Values estimated by a neural network for possibly hypothetical materials

According to ML-r2SCAN+rVV10, monolayer MoSe2 on Sc(0001) has a work of adhesion W_adh for rigid separation of 2.19 J m⁻².

According to ML-r2SCAN+rVV10, the HfSiS–1L-GeSe interface has a work of adhesion W_adh for rigid separation of 0.36 J m⁻².

According to ML-r2SCAN+rVV10, the magnesium(0001)–1L-α-In2Se3 (octahedral indium down) interface has a work of adhesion W_adh for rigid separation of 3.43 J m⁻².

At the ML-r2SCAN+rVV10 level, the zinc(10-10)–1L-HfSe2 interface shows a work of adhesion W_adh for rigid separation of 0.43 J m⁻².

At the ML-r2SCAN+rVV10 level, the purple plague (111)–1L-ZrS3 interface shows a work of adhesion W_adh for rigid separation of 1.83 J m⁻².

According to ML-r2SCAN+rVV10, monolayer h-BN on PtTe has a work of adhesion W_adh for rigid separation of 0.26 J m⁻².

At the ML-r2SCAN+rVV10 level, the Ti3C2Cl2–1L-WSi2N4 interface shows a work of adhesion W_adh for rigid separation of 0.30 J m⁻².

According to ML-r2SCAN+rVV10, the tantalum carbide (100)–1L-PdSe2 interface has a work of adhesion W_adh for rigid separation of 1.49 J m⁻².

According to ML-r2SCAN+rVV10, the Pt3Sn(111)–1L-MoS2 interface has a work of adhesion W_adh for rigid separation of 0.94 J m⁻².

According to ML-r2SCAN+rVV10, the iron(100)–1L-α-In2Se3 (octahedral indium down) interface has a work of adhesion W_adh for rigid separation of 4.35 J m⁻².

At the ML-r2SCAN+rVV10 level, the nickel monoaluminide (110)–1L-h-BN interface shows a work of adhesion W_adh for rigid separation of 0.30 J m⁻².

According to ML-r2SCAN+rVV10, monolayer TiS3 on Cu3Au(111) has a work of adhesion W_adh for rigid separation of 1.04 J m⁻².

According to ML-r2SCAN+rVV10, the nickel disilicide (111)–1L-MoS2 interface has a work of adhesion W_adh for rigid separation of 0.37 J m⁻².

At the ML-r2SCAN+rVV10 level, the ruthenium(0001)–1L-HfSe2 interface shows a work of adhesion W_adh for rigid separation of 1.37 J m⁻².

According to ML-r2SCAN+rVV10, the iron(110)–1L-GeSe interface has a work of adhesion W_adh for rigid separation of 3.29 J m⁻².

At the ML-r2SCAN+rVV10 level, monolayer PbI2 on Pb(100) shows a work of adhesion W_adh for rigid separation of 0.22 J m⁻².